Surrogate-model predictions

We ran surrogate HSE06 on the 1NN complex of one Mg atom in place of a host Ga atom with one Cd atom in place of a host Ga atom in β-Ga2O3 (remark: shallow levels aren't counted) and found that its thermodynamic +1/0 level above the valence band is 0.56 eV.
When the first-neighbour pair formed by Mg on the Hf sublattice and Lu at a site normally held by Hf in monoclinic HfO2 is calculated with ML-estimated HSE06 (remark: shallow levels aren't counted), the +1/0 ionization level above the VBM is 0.51 eV.
We ran ML-estimated HSE06 on a complex of a S_O substitution and Zn in place of one In atom in cubic In2O3 (remark: shallow levels aren't counted) and found that its transition level above valence band (+1/-1) is 2.07 eV.
When Ca in place of one Ga atom paired with Cu substituting for Ga in zinc-blende GaP is calculated with ML-estimated HSE06 (remark: shallow levels aren't counted), the thermodynamic -1/-2 level above the valence band is 0.57 eV.